| Formula | Space group | Case | Method | Remark | Result |
|---|---|---|---|---|---|
| Cs2LiIrC6N6 | Fm-3m, cubic | - | ML-HSE06 | - | predicted smallest direct gap 7.06 eV |
| Ni20GaAs2B6 | Fm-3m | - | ML-r2SCAN | - | volumetric mass density 8.56 g/cm3 |
| Bi4Cd3As2 | P-1, triclinic | - | ML-r²SCAN+rVV10 | - | product of resistivity and electron mean free path along the least favourable axis 57 ×10⁻¹⁶ Ω m² |
| Ir (111)/ZnO (11−20) (wurtzite type) | - | - | ML-r²SCAN+rVV10 | this method failed a lab check | contact angle (CA) 117 degrees |
| Sb2Te2Se (0001) with a MgAu (100) overlayer | - | - | ML-r²SCAN+rVV10 | - | minimum atom–atom distance between film and substrate 2.86 Å |
| PaCa2Rb3Se6 | C2/m, monoclinic | - | ML-r2SCAN | - | volumetric mass density 4.54 g/cm3 |
| Mo2ScCaO8 | I-4, tetragonal | - | ML-r²SCAN+U | - | energy of the next same-spin conduction band above the lowest conduction band 0.09 eV |
| Sn5Ni | P2/m, monoclinic | - | ML-r²SCAN+rVV10 | - | vt 1.87 km s⁻¹ |
| GaCuNiNb | F-43m, cubic | - | ML-r2SCAN | - | energy of the lowest plasmon mode 16.3 eV |
| Mn3Si9Ge | P63/mmc, hexagonal | - | ML-r2SCAN | - | maximum spin moment within an atomic sphere 1.23 μ_B |
| AgMg7V8O16 | P-1 | - | ML-r²SCAN+U | - | abs(P(EF)) 0.9 % |
| AlGdGe2O7 | P21/c, monoclinic | - | ML-r²SCAN shifted to the HSE06 gap | - | optical birefringence (λ → ∞) 0.040 |
| AgSbTeO3 | Pnnm | - | ML-r2SCAN | - | highest infrared-active longitudinal optical mode frequency 691 cm⁻¹ |
| BO | R-3m, rhombohedral | - | ML-HSE06 | - | sub-bandgap reflectance 0.069 |
| AcLi2PO | Cmcm, orthorhombic | at T = 300 K | ML-r2SCAN | - | percentage contribution of tunneling to thermal conductivity 6.6 |
| ThCu2Ge2 | I4/mmm | - | ML-r2SCAN | - | volume magnetization μ0M 0.019 T |
| In3S4 | Cmmm | - | ML-r2SCAN | probably metallic, and in good metals electrons carry most of the heat | lower limit of lattice thermal conductivity 0.631 W/mK |
| InS (100) with a Ca4As2O (001) overlayer | - | - | ML-r²SCAN+rVV10 | - | minimum atom–atom distance between film and substrate 2.66 Å |
| Mn4Nb5 | P-3m1, trigonal | - | ML-r2SCAN | - | magnon band width 394 meV |
| CoZnCO4 | Pnma, orthorhombic | at T = 300 K | ML-r²SCAN+U | - | thermal-conductivity-weighted median phonon lifetime 3.71 ps |
| Ba6InCrB6O18 | P3, trigonal | - | ML-r²SCAN+U | - | hole DOS effective mass 12.4 m0 |
| P63/m Nb3S4(10-10) on I-42d ZnGeAs2(110) | - | - | ML-r²SCAN+rVV10 with HSE06 band edges | this method failed a lab check | p-type barrier height 0.36 eV |
| Ba2Ca3Ag5Sr | P-6m2 | - | ML-r2SCAN | probably metallic, and in good metals electrons carry most of the heat | lower limit of lattice thermal conductivity 0.326 W/mK |
| OTe2 | P-3m1 | - | ML-r²SCAN+rVV10 | - | N(EF) 0.368 per eV per atom |